Properties predicted by machine learning for known or invented materials (not first-principles results):

Calculations on AlTi on amorphous HfO2 with 2 O/nm² between them with ML-r2SCAN meta-GGA (remark: a learned potential made the glass) yield a unrelaxed work of separation of 3.0 J/m².